Estimates, from a fitted model

For each compound: ML-estimated atomic volume [Å³/atom]; ML-estimated thermal conductivity [W/(m K)]
Nd2NaFeO6 | 12.22 2.23
Ca3Ta2O9 | 12.71 2.29
P21/c K5Ga3F14 | 14.74 2.34
Au2PbF8 | 15.71 0.75
Tb2LiC3H | 12.69 9.0
Li2CuAsSe4 | 22.4 1.64
CsAgS | 31.8 0.61
Li2TeW3O12 | 12.44 1.68
SSb2Zn3 | 22.6 2.19
LiErV4O12 | 12.99 2.80
GePtTe | 20.4 5.8
LaGd2O4(OH) | 13.21 1.48
Ti2Er | 21.4 11.1
Rb4Mn3F14 | 15.74 1.57
MgSeH2O5 | 10.55 2.73
CoCd(SeCN)4 | 21.3 1.78